Estimated by a model fitted to DFT

| Crystal | Space group | System | Method | Result |
|---|---|---|---|---|
| bixbyite Y2O3 | - | Mg on the Y sublattice adjacent to a single Y atom replacing O | ML-estimated HSE06 | neutral complex dissociation energy 4.62 eV |
| rutile GeO2 | P42/mnm | La_Ge-Se_O pair | ML-HSE06 | binding energy (positive if they attract) (La_Ge(+1) + Se_O(+2) → La_Ge–Se_O(+3)) 2.54 eV |